Machine-learning estimates, not calculations

When Fm-3m Yb(111) on Pm-3m RuAl(110) is calculated with surrogate r2SCAN+rVV10, the work of separation W_sep is 2.77 J m⁻².

When MgTi2O5(001) covered by Ti3Ge(101) is calculated with surrogate r2SCAN+rVV10 (remark: this method failed a lab check: work of separation), the work of separation W_sep is 2.88 J m⁻².

We ran surrogate r2SCAN+rVV10 on Er(10-10) covered by Au(110) and found that its work of separation W_sep is 3.71 J m⁻².

We ran surrogate r2SCAN+rVV10 on ZnO2H2(010) covered by GaF3(0001) and found that its work of separation W_sep is 1.82 J m⁻².

When Ca5P3O12F(0001) covered by ZrIr3(111) is calculated with surrogate r2SCAN+rVV10 (remark: this method failed a lab check: work of separation), the work of separation W_sep is 1.24 J m⁻².

When a film of Sr(111) on B-type pentoxide-structured Nb2O5(100) is calculated with surrogate r2SCAN+rVV10 (remark: this method failed a lab check: a work of adhesion's change between two substrates), the work of separation W_sep is 1.99 J m⁻².

When a film of Hf(0001) on ZrO2(101) (tetragonal zirconia type) is calculated with surrogate r2SCAN+rVV10 (remark: this method failed a lab check: a work of adhesion's change between two substrates), the work of separation W_sep is 2.35 J m⁻².

When YOF(0001) covered by SrSe(100) is calculated with surrogate r2SCAN+rVV10, the work of separation W_sep is 0.36 J m⁻².